Calculated results with some random noise added

crystal; space group; case; theory; remark; result
3C-SiC; -; Si vacancy immediately neighbouring substitutional B on the Si site; approximate HSE06; "B_Si–v_Si(0) can rearrange into a lower defect; B_Si–v_Si can rearrange into a lower defect; v_Si can rearrange into a lower defect"; binding energy (positive if they attract) (Fermi level at mid-gap) 0.37 eV
monoclinic HfO2; P21/c; Sn on Hf's site next to interstitial F; approximate HSE06; Sn_Hf–F_i can rearrange into a lower defect; 0/-1 ionization level above the VBM 1.15 eV
wurtzite AlN; -; He(i) in the 0 charge state; approximate r2SCAN; -; rate-limiting migration barrier (along [0 0 1]) 1.84 eV
α-Al2O3; -; complex of one Cl atom in place of a host O atom and the N_O substitutional defect at nearest-neighbour separation; approximate HSE06; -; association energy for Cl_O(+1) + N_O(+1) → Cl_O–N_O(+2) 0.08 eV
β-Si3N4; -; aluminum on the silicon site paired with a hafnium atom occupying a silicon site; approximate HSE06; -; binding energy (positive if they attract) (Fermi level at mid-gap) -0.07 eV
monoclinic ZrO2; -; nearest-neighbor pair of an O vacancy and Ta at a Zr site; approximate HSE06; -; E_C − ε(+2/+1) 1.76 eV